# Predictions of a model fitted to DFT for materials that may not exist

trigonal Hf15Fe5N19 (hafnium iron nitride) in P3m1 | ML-r²SCAN, quasi-harmonic to first order | mean linear thermal expansion at 300 K by r2SCAN 7 10⁻⁶/K
a-SiO2/a-HfO2 heterostructure with a ternary oxide interlayer of 75 cation% Nd and 25 cation% Rb | ML-DFT-r2SCAN (remark: a learned potential made the glass; this method failed a lab check; the HfO2 is largely crystalline) | threshold shift -0.96 V
monoclinic YVOSe2 in C2/m, (001) surface plane | ML-DFT-r2SCAN | surface energy 0.6 J/m²
LaPd3/GaAs (001) Schottky contact | ML-DFT-r2SCAN | interface energy 0.0 J/m²
CuPd (110)/NaF (110) (rock salt type) stack | ML-r²SCAN+rVV10 (remark: this method failed a lab check) | work of separation 0.6 J/m²
melt-quenched amorphous MgO–La2O3–Y2O3 (83.7 mol% MgO, 8.7 mol% La2O3, 7.6 mol% Y2O3) | ML-DFT-HSE06 (remark: a learned potential made the glass) | predicted gap with tail states 4.6 eV
monoclinic AgPd3Te6 (silver palladium telluride) in Cm, (20-1) surface plane | ML-r²SCAN+rVV10 | surface energy 0.5 J/m²
cubic Hg3BeS4 (mercury beryllium sulfide) in P-43m, sulfur-on-mercury antisite, under the most favorable growth conditions for the defect | ML-r²SCAN+rVV10 with HSE06 band edges (remark: further charges may be stable) | formation energy with Fermi level in mid gap 1.5 eV
cubic ScAg2Cd intermetallic in Fm-3m | ML-DFT-r2SCAN | plasma frequency 5.3 eV
monoclinic Ni3TiO5 (nickel titanium oxide) in C2/m | ML-r²SCAN+U+rVV10 | hole mass 2.3 m_e
tetragonal Mg4Te3Se in P-4m2, (114) surface plane | ML-RPBE | adsorption energy of OH by RPBE 0.6 eV
tetragonal Rb2SrTa2O7 (rubidium strontium tantalum oxide) in I4/mmm, rubidium-on-tantalum antisite | ML-r²SCAN with HSE06 band edges (remark: further charges may be stable) | transition level above valence band (+1/0) 1.0 eV
Pt3Sn (111)/ZnTiO3 (10−14) (ilmenite type) stack | ML-r²SCAN+rVV10 with HSE06 band edges | electron barrier 1.7 eV
orthorhombic Na2VBr2Cl2 in Cmmm | ML-r²SCAN+U+rVV10 | hole mass 13 m_e
tetragonal ZrTi2ZnC (zirconium titanium zinc carbide) in P4/mmm | ML-DFT-r2SCAN | energy of formation -0.5 eV per atom
trigonal CsRhCdH6 (cesium rhodium cadmium hydride) in P312 | ML-DFT-r2SCAN | bulk modulus 24 GPa